Estimates from a network trained on simulations for possibly hypothetical materials (not calculations):

ML-r2SCAN+rVV10 with HSE06 band edges run on orthorhombic ZnGeN2 (100)/tetragonal CuAlS2 (101) junction finished: hole barrier from the film into the substrate = -0.86 eV
ML-r2SCAN+rVV10 with HSE06 band edges run on cubic InAs (110)/tetragonal Cu2CdSnTe4 (101) junction finished: hole barrier from the film into the substrate = -0.16 eV
ML-r2SCAN+rVV10 with HSE06 band edges run on cubic KZnF3 (100)/tetragonal MgSiAs2 (001) junction finished: hole barrier from the film into the substrate = -3.43 eV
ML-r2SCAN+rVV10 with HSE06 band edges run on Pnma SrCO3(100) on R-3 MnTiO3(0001) finished: hole barrier from the film into the substrate = -1.81 eV
ML-r2SCAN+rVV10 with HSE06 band edges run on cubic TaRuSb (100)/orthorhombic Ag2SiO3 (011) junction finished: hole barrier from the film into the substrate = 1.17 eV
ML-r2SCAN+rVV10 with HSE06 band edges run on R3m GeTe(11-20) on F-43m BeS(111)B finished: hole barrier from the film into the substrate = 1.60 eV
ML-r2SCAN+rVV10 with HSE06 band edges run on tetragonal AlInAs2 (001) [zincblende (100)]/cubic Si (100) junction, fit 2 finished: hole barrier from the film into the substrate = -0.24 eV
ML-r2SCAN+rVV10 with HSE06 band edges run on SnSe (100) (Pnma)/trigonal SiO2 (10-11) junction, fit 4 finished: hole barrier from the film into the substrate = 3.98 eV
ML-r2SCAN+rVV10 with HSE06 band edges run on cubic CaSe (100)/orthorhombic MgB4 (001) junction, fit 2 finished: hole barrier from the film into the substrate = -1.93 eV
ML-r2SCAN+rVV10 with HSE06 band edges run on I4/mmm Ca4P2O(101) on R-3m Ba2NF(0001) finished: hole barrier from the film into the substrate = -0.01 eV
ML-r2SCAN+rVV10 with HSE06 band edges run on GaSe (0001) (P63/mmc)/tetragonal CuGaSe2 (101) junction finished: hole barrier from the film into the substrate = 0.02 eV
ML-r2SCAN+rVV10 with HSE06 band edges run on orthorhombic Al4CO4 (110)/hexagonal MoSe2 (0001) junction finished: hole barrier from the film into the substrate = -1.63 eV
ML-r2SCAN+rVV10 with HSE06 band edges run on I-42d AgInTe2(001) on P63/mmc MoS2(0001) finished: hole barrier from the film into the substrate = 0.00 eV
ML-r2SCAN+rVV10 with HSE06 band edges run on cubic Na2O (111)/tetragonal Ca4P2O (101) junction finished: hole barrier from the film into the substrate = -2.16 eV
ML-r2SCAN+rVV10 with HSE06 band edges run on orthorhombic BaCO3 (100)/orthorhombic Ca2SnO4 (010) junction finished: hole barrier from the film into the substrate = -0.22 eV
ML-r2SCAN+rVV10 with HSE06 band edges run on cubic CaO (100)/cubic ZrO2 (110) junction finished: hole barrier from the film into the substrate = -0.01 eV
ML-r2SCAN+rVV10 with HSE06 band edges run on cubic CaF2 (110)/cubic Ge (100) junction, fit 2 finished: hole barrier from the film into the substrate = -6.01 eV
ML-r2SCAN+rVV10 with HSE06 band edges run on rhombohedral Bi2Se3 (0001)/tetragonal Sm2O2Te (101) junction (remark: 4f levels left out) finished: hole barrier from the film into the substrate = -1.19 eV
ML-r2SCAN+rVV10 with HSE06 band edges run on orthorhombic CaH2 (100)/orthorhombic Sr2Nb2O7 (010) junction finished: hole barrier from the film into the substrate = 2.36 eV
ML-r2SCAN+rVV10 with HSE06 band edges run on R-3m Tl2O(0001) on P63/mmc WSe2(0001) finished: hole barrier from the film into the substrate = -0.06 eV
ML-r2SCAN+rVV10 with HSE06 band edges run on rhombohedral RbDyO2 (10-14)/cubic ZrO2 (110) junction (remark: 4f levels left out) finished: hole barrier from the film into the substrate = -0.44 eV
ML-r2SCAN+rVV10 with HSE06 band edges run on cubic InAs (110)/hexagonal BeO (10-10) junction finished: hole barrier from the film into the substrate = 3.53 eV
ML-r2SCAN+rVV10 with HSE06 band edges run on R-3c IrF3(10-14) on Pna21 CdP2(100) finished: hole barrier from the film into the substrate = -0.07 eV
ML-r2SCAN+rVV10 with HSE06 band edges run on tetragonal SnO2 (100)/hexagonal Si3N4 (0001) junction finished: hole barrier from the film into the substrate = -2.20 eV